Task: estimate the ML-r2SCAN result for the (01-18) surface of Y2CuNi5 (space group R3m, No. 160).
Answer: surface formation energy 1.76 J/m2

Q: What does ML-r2SCAN give for the (3-1-21) surface of Ni2ZrO4 (space group R-3)?
A: The surface formation energy is 1.22 J/m2.

Q: What does ML-r2SCAN give for the (11-22) surface of VCoOs (space group P6_3/mmc, No. 194)?
A: The surface formation energy is 3.07 J/m2.

Q: What does ML-r2SCAN give for the (11-20) surface of Ca9Pd6H2 (space group R-3, No. 148)?
A: The surface formation energy is 0.72 J/m2.